1. bilayer CuTe2Cl: ML-r²SCAN+rVV10 (remark: this method failed a lab check) interfacial work of separation 0.329 J/m²
2. bilayer TaOsSe4: ML-r²SCAN+rVV10 (remark: this method failed a lab check) interfacial work of separation 0.356 J/m²
3. bilayer MgCl2: ML-r²SCAN+rVV10 (remark: this method failed a lab check) interfacial work of separation 0.168 J/m²
4. bilayer Ta2PtSe6: ML-r²SCAN+rVV10 (remark: this method failed a lab check) interfacial work of separation 0.343 J/m²
5. bilayer VAs2Te4: ML-r²SCAN+rVV10 (remark: this method failed a lab check) interfacial work of separation 0.324 J/m²
6. bilayer HfNCl: ML-r²SCAN+rVV10 (remark: this method failed a lab check) interfacial work of separation 0.251 J/m²
7. bilayer SnH4: ML-r²SCAN+rVV10 (remark: this method failed a lab check) interfacial work of separation 0.188 J/m²
8. bilayer HfNI: ML-r²SCAN+rVV10 (remark: this method failed a lab check) interfacial work of separation 0.277 J/m²
9. bilayer Ni2AsTe2: ML-r²SCAN+rVV10 (remark: this method failed a lab check) interfacial work of separation 0.379 J/m²
10. bilayer NaB(OH)4: ML-r²SCAN+rVV10 (remark: this method failed a lab check) interfacial work of separation 0.563 J/m²
11. bilayer Sn2Bi2Te5: ML-r²SCAN+rVV10 (remark: this method failed a lab check) interfacial work of separation 0.319 J/m²
12. bilayer MnAsSe4: ML-r²SCAN+rVV10 (remark: this method failed a lab check) interfacial work of separation 0.334 J/m²
13. bilayer GaAs: ML-r²SCAN+rVV10 (remark: this method failed a lab check) interfacial work of separation 0.336 J/m²
14. bilayer NbMnS4: ML-r²SCAN+rVV10 (remark: this method failed a lab check) interfacial work of separation 0.342 J/m²
15. bilayer HfTeS: ML-r²SCAN+rVV10 (remark: this method failed a lab check) interfacial work of separation 0.278 J/m²
16. bilayer NbHfSe4: ML-r²SCAN+rVV10 (remark: this method failed a lab check) interfacial work of separation 0.336 J/m²
17. bilayer TaSe3: ML-r²SCAN+rVV10 (remark: this method failed a lab check) interfacial work of separation 0.381 J/m²
18. bilayer GeSb2Te4: ML-r²SCAN+rVV10 (remark: this method failed a lab check) interfacial work of separation 0.328 J/m²
19. bilayer AlBr3: ML-r²SCAN+rVV10 (remark: this method failed a lab check) interfacial work of separation 0.166 J/m²
20. bilayer TaNbTe3: ML-r²SCAN+rVV10 (remark: this method failed a lab check) interfacial work of separation 0.353 J/m²
21. bilayer VF4: ML-r²SCAN+rVV10 (remark: this method failed a lab check) interfacial work of separation 0.268 J/m²
22. bilayer MgAsSe3: ML-r²SCAN+rVV10 (remark: this method failed a lab check) interfacial work of separation 0.242 J/m²
23. bilayer ZrTe2: ML-r²SCAN+rVV10 (remark: this method failed a lab check) interfacial work of separation 0.323 J/m²
24. bilayer BiCaTe3: ML-r²SCAN+rVV10 (remark: this method failed a lab check) interfacial work of separation 0.327 J/m²
25. bilayer VNi2Te2: ML-r²SCAN+rVV10 (remark: this method failed a lab check) interfacial work of separation 0.381 J/m²
26. bilayer CrAg2S4: ML-r²SCAN+rVV10 (remark: this method failed a lab check) interfacial work of separation 0.306 J/m²
27. bilayer BaSnF4: ML-r²SCAN+rVV10 (remark: this method failed a lab check) interfacial work of separation 0.322 J/m²
28. bilayer VPSe3: ML-r²SCAN+rVV10 (remark: this method failed a lab check) interfacial work of separation 0.281 J/m²
29. bilayer HfTeSe4: ML-r²SCAN+rVV10 (remark: this method failed a lab check) interfacial work of separation 0.276 J/m²
30. bilayer LaOI: ML-r²SCAN+rVV10 (remark: this method failed a lab check) interfacial work of separation 0.257 J/m²
31. bilayer HgSbSe3: ML-r²SCAN+rVV10 (remark: this method failed a lab check) interfacial work of separation 0.366 J/m²
32. bilayer CuMo2Se2O6F6: ML-r²SCAN+rVV10 (remark: this method failed a lab check) interfacial work of separation 0.384 J/m²